# Output of a DFT surrogate for known or invented materials (not simulated directly)

We ran ML-r²SCAN on Ir and Mo on each other's sites in Mo5IrB4 in P4/m (charge: 0) and found that its formation energy of a close antisite pair is 1.52 eV.
We ran ML-r2SCAN+U on Li and Fe on each other's sites in antifluorite Li5FeO4 (charge: 0) and found that its formation energy of a close antisite pair is 1.39 eV.